Surrogate-model predictions for real and hypothetical materials:

amorphous Ge0.17Si0.18S0.65; ML-r2SCAN+D3 (remark: a learned potential made the glass); estimated Eg excluding tail states: 2.6 eV
amorphous Sb18Ge18Se22S42; ML-HSE06 (remark: a learned potential made the glass); estimated Eg excluding tail states: 2.6 eV
amorphous Ge0.16Si0.13As0.03Te0.68; ML-r2SCAN+D3 (remark: a learned potential made the glass); estimated Eg excluding tail states: 1.0 eV
amorphous Si43Y33Sr17Ti7 oxide; ML-r2SCAN (remark: a learned potential made the glass); estimated Eg including tail states: 3.6 eV
amorphous As83La17 oxide; ML-HSE06 (remark: a learned potential made the glass); estimated Eg including tail states: 4.6 eV
amorphous Si0.72La0.28O1.86; ML-r2SCAN (remark: a learned potential made the glass); estimated Eg including tail states: 4.5 eV
amorphous SiScYOxNy (Si:Sc:Y = 61:22:17, O:N = 95:5); ML-HSE06 (remark: a learned potential made the glass); estimated Eg including tail states: 5.1 eV
amorphous Ta0.42Mg0.3La0.28O1.77; ML-r2SCAN (remark: a learned potential made the glass); estimated Eg including tail states: 4.0 eV
amorphous SiAlYOxNy (Si:Al:Y = 59:39:2, O:N = 67:33); ML-HSE06 (remark: a learned potential made the glass); estimated Eg including tail states: 4.5 eV
amorphous SiTaOxNy (Si:Ta = 76:24, O:N = 81:19); ML-HSE06 (remark: a learned potential made the glass); estimated Eg including tail states: 3.6 eV
amorphous Ga0.18Si0.16As0.1Se0.56; ML-r2SCAN+D3 (remark: a learned potential made the glass); estimated Eg excluding tail states: 2.0 eV
amorphous Ga0.04Si0.05Te0.43Se0.48; ML-r2SCAN+D3 (remark: a learned potential made the glass); estimated Eg excluding tail states: 1.1 eV
amorphous TaSiOxNy (Ta:Si = 67:33, O:N = 88:12); ML-HSE06 (remark: a learned potential made the glass); estimated Eg including tail states: 3.9 eV
amorphous As29Te53Se18; ML-r2SCAN+D3 (remark: a learned potential made the glass); estimated Eg excluding tail states: 1.1 eV
amorphous AlSiYOxNy (Al:Si:Y = 51:28:21, O:N = 63:37); ML-r2SCAN (remark: a learned potential made the glass); estimated Eg including tail states: 3.3 eV
amorphous SiYOxNy (Si:Y = 72:28, O:N = 71:29); ML-HSE06 (remark: a learned potential made the glass); estimated Eg including tail states: 4.6 eV
amorphous Al0.41La0.29Si0.21Ti0.09O1.65; ML-r2SCAN (remark: a learned potential made the glass); estimated Eg including tail states: 3.6 eV
amorphous Y48Al42Ga10 oxide; ML-HSE06 (remark: a learned potential made the glass); estimated Eg including tail states: 5.0 eV
amorphous Ge0.33Te0.13Se0.54; ML-HSE06 (remark: a learned potential made the glass); estimated Eg excluding tail states: 1.9 eV
amorphous As50Y50 oxynitride with 27% N; ML-HSE06 (remark: a learned potential made the glass); estimated Eg including tail states: 3.8 eV
amorphous Si33As11S56; ML-r2SCAN+D3 (remark: a learned potential made the glass); estimated Eg excluding tail states: 2.6 eV
amorphous SiAlYTiOxNy (Si:Al:Y:Ti = 55:23:15:7, O:N = 64:36); ML-HSE06 (remark: a learned potential made the glass); estimated Eg including tail states: 3.6 eV
amorphous SiSrMgOxNy (Si:Sr:Mg = 61:24:15, O:N = 89:11); ML-r2SCAN (remark: a learned potential made the glass); estimated Eg including tail states: 3.7 eV
amorphous Sc78As15La7 oxide; ML-r2SCAN (remark: a learned potential made the glass); estimated Eg including tail states: 3.8 eV